Estimated by a model fitted to DFT

* Cmcm CrB(111) on P63/mmc Hf(10-10): surrogate r2SCAN+rVV10 work of separation 4.76 J/m²
* Pb(100) (Fm3̄m)/TbMg(100) (Pm3̄m): surrogate r2SCAN+rVV10 work of separation 2.04 J/m²